Surrogate-model predictions

| compound | system | functional | remark | (+1/-1) level measured from the valence band maximum [eV] |
|---|---|---|---|---|
| polar orthorhombic HfO2 | Si occupying one Hf site paired with the Li interstitial at nearest-neighbour distance | ML-HSE06 | shallow levels aren't counted | 4.83 |